Machine-learning estimates for known or invented materials.

ML-r2SCAN gives La5CuGa2 in Pbam a ΔEf of -0.37 eV/atom. ML-HSE06 + SOC predicts that the interface of Si0.6875Ge0.3125 with Si0.8125Ge0.1875, pseudomorphic on In0.125Al0.875As(001) (remark: this method failed a lab check) has a conduction band step from the first layer to the second layer of -0.09 eV. ML-RPBE predicts that the (111) VAl3 surface in Pm-3m, no. 221 has an Ead of N using RPBE of -0.83 eV. ML-r2SCAN predicts that Zn5GaP3S14 in Pbcm has an estimated band gap Eg of 2.59 eV. ML-HSE06 predicts that SrIn2SnO6 in R-3, no. 148 has an optical dielectric constant of 3.41. ML-r2SCAN+rVV10 gives TlAuBr2 in P-1, no. 2 a valence-band hole effective mass of 0.94 m0. ML-r2SCAN+rVV10 gives GeS monolayer supported on Ca2N an unrelaxed work of separation W_sep of 2.28 J/m². ML-r2SCAN+rVV10 gives Na7Mg3I12Br in R-3m, no. 166 a valence-band hole effective mass of 1.89 m0. ML-r2SCAN predicts that Ca7(HSbO4)4(SbO4)2 in P-1, no. 2 has a ΔEf of -2.16 eV/atom. ML-r2SCAN+rVV10 predicts that Im-3m Mo(110) on Pm-3m Ni3Si(111) (remark: this method failed a lab check) has a W_sep of 5.02 J/m². ML-HSE06 gives Lu4Sn3O12 in P-1, no. 2 a low-frequency dielectric constant of 15.7. ML-r2SCAN+rVV10 gives CdAlSbTe in R3m an average LTC at 300 K excluding isotope scattering, from r2SCAN Boltzmann transport calculations of 8.3 W/mK. ML-r2SCAN predicts that PbZr on amorphous HfO2 (remark: a learned potential made the glass) has an unrelaxed work of separation of 1.37 J/m². ML-r2SCAN predicts that Ba0.54Al0.27Ta0.19O1.42 glass (remark: a learned potential made the glass) has a static k value of 13.4. ML-r2SCAN with HSE06 band edges predicts that the NiAs–AlGaN2 (0001) interface (remark: this method failed a lab check) has an electron injection barrier of 1.60 eV. ML-r2SCAN with HSE06 band edges predicts that Mg on Sc's site in Be3Sc2Hf3O12 in Ia-3d (remark: further charges may be stable) has an E(0/-) - E_VBM of 0.96 eV. ML-r2SCAN gives a neutral Th vacancy (V_{Th}) in Th3Au3Ge4 in I-43d, no. 220 (Th-rich) a defect formation energy of 4.41 eV. ML-r2SCAN gives KTl5O8 in C2/m, no. 12 an estimated band gap Eg of 0.29 eV. ML-r2SCAN predicts that the (116) TiNi2Ge2 surface in I4/mmm, no. 139 has a workfunction of 4.53 eV. ML-DD-RSH-CAM predicts that F replacing S (F_{S}) in As2S3 in P21/c, no. 14 (remark: further charges may be stable) has an E(0/-) - E_VBM of 2.24 eV. ML-r2SCAN gives Mn in dilute solid solution in Al an E_sol relative to the pure solute element of -0.61 eV. ML-r2SCAN+rVV10 with HSE06 band edges predicts that Pmc21 ScAlN2(010) [wurtzite (10-10)] on P63/mmc ScAl3C3(0001) has a valence band step from the substrate to the film of -2.41 eV. ML-r2SCAN+rVV10 gives a film of Ca (001) on NiGe (210) (remark: this method failed a lab check) a W_sep of 2.20 J/m². ML-RPBE gives the (001) TbCoAlH surface in P4/nmm, no. 129 an Ead of H using RPBE of -0.40 eV. ML-r2SCAN predicts that the GdB6–GaSb (110) interface has an interfacial energy γ of 0.93 J/m². ML-r2SCAN with HSE06 band edges gives the ZrAl3–InAlP2 (110) interface (remark: this method failed a lab check) an electron injection barrier of 0.91 eV. ML-r2SCAN predicts that HfFeZn2 in I4/mmm, no. 139 has a plasma frequency of 3.93 eV. an ML model of a learned potential gives Si0.77Ta0.23OxNy glass (N/(N+O) = 0.06) a ρ_mass of 3.39 g cm⁻³. ML-r2SCAN predicts that CuAu7(SeO3)8 in P1 has a ΔEf of -0.46 eV/atom. ML-r2SCAN+rVV10 with HSE06 band edges predicts that the Fm-3m ZrO2 (110)/Cmcm Ta3N5 (001) heterojunction has a valence band step from the substrate to the film of -1.68 eV. ML-r2SCAN+rVV10 gives Y0.83Zr0.17O1.585 glass (remark: a learned potential made the glass) a tensile modulus of 117 GPa. ML-r2SCAN gives a dilute Si solute in Ta in Im-3m an E_sol relative to the pure solute element of -0.68 eV.